ML estimates for known or invented materials (not first-principles results)

With ML-r²SCAN+rVV10, we obtain for Pb7Y2F20 in P-1 an energy of formation of -3.12 eV/atom.